Q: What does ML-r2SCAN + SOC give for ZrNa₂BaSe₄ (space group I222)?
A: The r2SCAN band gap with spin-orbit coupling is 2.2 eV.

Q: What does ML-r2SCAN + SOC give for MgRb₂I₂Cl₂ (space group I4/mmm)?
A: The r2SCAN band gap with spin-orbit coupling is 4.1 eV.

Q: What does ML-r2SCAN + SOC give for Cs3PF6 (space group P21/c)?
A: The r2SCAN band gap with spin-orbit coupling is 4.4 eV.

Q: What does ML-r2SCAN + SOC give for Pd(ClO3)2 (space group Pbca)?
A: The r2SCAN band gap with spin-orbit coupling is 1.5 eV.